Crystal; Functional; Remark; Electron barrier [eV]
monoclinic TaTe2(20-1)/monoclinic Al2O3(100) interface; ML-r2SCAN+rVV10 with HSE06 band edges; this method failed a lab check; 3.67
hexagonal Zn(0001)/trigonal MgBr2(0001) interface; ML-r2SCAN+rVV10 with HSE06 band edges; this method failed a lab check; 1.60
fcc Rh(111)/cubic ZnSe(110) interface; ML-r2SCAN+rVV10 with HSE06 band edges; this method failed a lab check; 0.61
P42/mnm MoO2(001) on P4/nmm BaHI(001); ML-r2SCAN+rVV10 with HSE06 band edges; this method failed a lab check; 1.63
D03 Fe3Si(111)/cubic GaN(110) interface; ML-r2SCAN+rVV10 with HSE06 band edges; this method failed a lab check; 0.86
bcc Nb(100)/zinc-blende ZnTe(110) interface; ML-r2SCAN+rVV10 with HSE06 band edges; this method failed a lab check; 0.94
P-3m1 Ta2C(0001) on R-3 Zn2SiO4(21-31); ML-r2SCAN+rVV10 with HSE06 band edges; this method failed a lab check; 0.91
Fd-3m NdPt2(100) on F-43m InP(100); ML-r2SCAN+rVV10 with HSE06 band edges; "this method failed a lab check; 4f levels left out"; 0.32